Surrogate-model predictions

| Compound | Theory | Remark | Interface separation energy [J/m^2] |
|---|---|---|---|
| cubic BaNbO3(100) on top of cubic yttrium phosphide (100) | ML-r²SCAN+rVV10 | - | 1.85 |
| tetragonal CoGa3(001) on top of orthorhombic osmium diphosphide (101) | ML-r²SCAN+rVV10 | this method failed a lab check: work of separation | 3.04 |
| monoclinic zinc metasilicate (100) on top of rhombohedral praseodymium aluminate (0001) | ML-r²SCAN+rVV10 | - | 1.84 |
| Fm-3m K2O(110) on C2/m As2Te3(201) | ML-r²SCAN+rVV10 | - | 0.55 |